Estimates, from a fitted model

Columns: ML-estimated volume per atom [Å³/atom]; ML-estimated Debye temperature [kelvins]; ML-estimated enthalpy of formation from the elements [eV/atom]; ML-estimated compression modulus [GPa]; ML-estimated thermal conductivity [W/(m K)]
Zn2H3PCCl2O3: 14.40, 271, -1.28, 23.5, 1.22
CaPt0.25Al0.75Sb: 25.5, 262, -0.85, 53, 2.42
Hf3S7Cl7: 24.1, 189, -1.49, 23.6, 2.42
BNd3Pb: 26.9, 219, -0.49, 60, 4.27
Na2PtN4O12 (P21/c): 13.03, 260, -0.67, 22.2, 1.64
NaTbV2H2CO7 (P21/c): 11.12, 432, -2.26, 85, 2.26
C4Cs3F6H2IO: 19.52, 145, -1.60, 12.5, 0.68
C2CaCrO9: 14.72, 333, -1.79, 30.6, 2.66
FeNi3Sb4: 17.56, 293, -0.26, 112, 21.3
Ag7AlCl3H6N2: 14.94, 190, -0.32, 38.4, 0.72
Ba2BeP2: 27.1, 255, -1.03, 43.0, 1.44
Ge2Na: 23.2, 255, -0.13, 37.2, 5.3
PtSSc: 17.29, 284, -1.41, 130, 8.9
H8O8SeZn: 9.68, 334, -1.08, 26.3, 1.07
CuNi3Si2 (C2/m, no. 12): 11.34, 427, -0.41, 176, 37.0
Cr0.9Te0.1: 12.99, 438, 0.01, 138, 6.7
AlBa2GdSe5: 28.9, 212, -1.96, 43.5, 0.75
ClHHf3S: 16.72, 270, -1.27, 117, 10.4
P3W: 15.24, 501, -0.37, 172, 14.9
CLuPd3: 14.29, 249, -0.57, 159, 8.2
Co3CsNb2Rh4: 16.66, 249, -0.21, 111, 14.7
BaCu2Ge2: 20.2, 290, -0.38, 64, 31.0
O9Rb2SiZr3: 14.15, 483, -3.36, 132, 2.05
F4Na2Sc: 13.19, 417, -3.37, 48.4, 2.58